Values estimated by a neural network for materials that may not exist (not first-principles results)

When Pr on Al's site in AlN (F-43m) (in the growth that favours it most) is calculated with ML-r²SCAN with HSE06 band edges (remark: further charges may be stable), the defect formation enthalpy with the Fermi energy at midgap is 3.30 eV.
When H_i in InSiTe3 (P-31m) is calculated with an ML model of the study of a defect (r²SCAN+rVV10, against HSE06's band edges) (remark: further charges may be stable), the ΔHf of the defect at EF = E_VBM + Eg/2 in its most favorable growth limit is 1.37 eV.
We ran ML-r²SCAN with HSE06 band edges on Si_N in GaN (F-43m) (defect formation energy minimized over growth conditions) (remark: further charges may be stable) and found that its defect formation enthalpy with the Fermi energy at midgap is 6.53 eV.
When Si_Li in LiSr4CeCd4As7 (R3m) (defect formation energy minimized over growth conditions) is calculated with ML-r²SCAN with HSE06 band edges (remark: further charges may be stable), the defect formation enthalpy with the Fermi energy at midgap is 1.00 eV.
When Vac_Sc in CuSc2InS4 (P-1) (defect formation energy minimized over growth conditions) is calculated with ML-r²SCAN+rVV10 with HSE06 band edges (remark: further charges may be stable), the defect formation enthalpy with the Fermi energy at midgap is 0.27 eV.
We ran ML-r²SCAN with HSE06 band edges on Vac_Fe in InFeO3 (R-3c) (defect formation energy minimized over growth conditions) (remark: further charges may be stable) and found that its defect formation enthalpy with the Fermi energy at midgap is 3.30 eV.
We ran ML-r²SCAN+rVV10 with HSE06 band edges on In_Ca in Ca7ZnTe8 (F-43m) (defect formation energy minimized over growth conditions) (remark: further charges may be stable) and found that its defect formation enthalpy with the Fermi energy at midgap is 0.47 eV.
We ran an ML model of the study of a defect (r²SCAN, against HSE06's band edges, with one trapped carrier's self-interaction removed) on Ti_Sc in Sc2S3 (Fddd) (remark: further charges may be stable) and found that its ΔHf of the defect at EF = E_VBM + Eg/2 in its most favorable growth limit is -0.19 eV.